Neural-network predictions (not simulated directly).

Crystal & Functional & Remark & Result \\
\hline
PrOI(001)/SbI₃(0001) heterostructure & ML-r²SCAN+rVV10 with HSE06 band edges & 4f levels left out & valence-band edge of PrOI above that of SbI₃ -0.61 eV \\
I4/mmm Rb2HgO2(001) on Cc Cu2GeSe3(010) & ML-r²SCAN+rVV10 with HSE06 band edges & - & valence-band edge of Rb₂HgO₂ above that of Cu₂GeSe₃ -0.06 eV \\
KPrTe₂(101̄4)/SnO₂(101) heterostructure & ML-r²SCAN+rVV10 with HSE06 band edges & 4f levels left out & valence-band edge of KPrTe₂ above that of SnO₂ 2.72 eV \\
tetragonal BaTiO₃(110)/SrSiO₃(111̄) heterostructure & ML-r²SCAN+rVV10 with HSE06 band edges & - & valence-band edge of BaTiO₃ above that of SrSiO₃ 1.17 eV \\
Sr₃SiO(010)/La₂Sn₂O₇(100) heterostructure & ML-r²SCAN+rVV10 with HSE06 band edges & - & valence-band edge of Sr₃SiO above that of La₂Sn₂O₇ 3.93 eV \\
K₂Te(110)/tetragonal BaTiO₃(210) heterostructure & ML-r²SCAN+rVV10 with HSE06 band edges & - & valence-band edge of K₂Te above that of BaTiO₃ 1.43 eV \\
MgB₇(001)/Cu₂CdSiS₄(010) heterostructure & ML-r²SCAN+rVV10 with HSE06 band edges & - & valence-band edge of MgB₇ above that of Cu₂CdSiS₄ 0.22 eV \\
PtP₂(100)/BaAl₂O₄(0001) heterostructure, lattice match 2 & ML-r²SCAN+rVV10 with HSE06 band edges & - & valence-band edge of PtP₂ above that of BaAl₂O₄ 2.95 eV \\
cubic GaN(110)/Ba₂ZrO₄(001) heterostructure & ML-r²SCAN+rVV10 with HSE06 band edges & - & valence-band edge of GaN above that of Ba₂ZrO₄ 1.38 eV \\
BaS(100)/RuSb₂(010) heterostructure & ML-r²SCAN+rVV10 with HSE06 band edges & - & valence-band edge of BaS above that of RuSb₂ -0.80 eV \\
P63mc ZnO(10-10) on R-3m MgCN2(01-12) & ML-r²SCAN+rVV10 with HSE06 band edges & - & valence-band edge of ZnO above that of MgCN₂ -0.46 eV \\
AgCoO₂(101̄4)/PbBr₂(100) heterostructure & ML-r²SCAN+rVV10 with HSE06 band edges & - & valence-band edge of AgCoO₂ above that of PbBr₂ 0.64 eV \\
BaF₂(111)/Pb₃O₄(110) heterostructure & ML-r²SCAN+rVV10 with HSE06 band edges & - & valence-band edge of BaF₂ above that of Pb₃O₄ -3.54 eV \\
Cmcm SnSe(010) on C2221 BaNb2O6(001) & ML-r²SCAN+rVV10 with HSE06 band edges & - & valence-band edge of SnSe above that of BaNb₂O₆ 3.67 eV \\
Bi₂O₂Se(112)/PrSF(001) heterostructure & ML-r²SCAN+rVV10 with HSE06 band edges & 4f levels left out & valence-band edge of Bi₂O₂Se above that of PrSF 0.95 eV \\
Ba₂MgWO₆(110)/AlF₃(101̄4) heterostructure & ML-r²SCAN+rVV10 with HSE06 band edges & - & valence-band edge of Ba₂MgWO₆ above that of AlF₃ 3.79 eV \\